Estimated by a model fitted to DFT

Formula & Case & Functional & Result \\
\hline
hafnon (HfSiO4) & molybdenum–germanium complex (Mo_{Hf}–Ge_{Si}) & ML-estimated HSE06 & binding energy (positive if they attract) (Ge_Si(-2) + Mo_Hf(-1) → Ge_Si–Mo_Hf(-3)) -0.18 eV \\
cubic diamond (C) & zinc–molybdenum complex (Zn_{C}–Mo_{C}) & ML-estimated HSE06 & binding energy (positive if they attract) (Mo_C(+1) + Zn_C(-1) → Mo_C–Zn_C(0)) 5.1 eV \\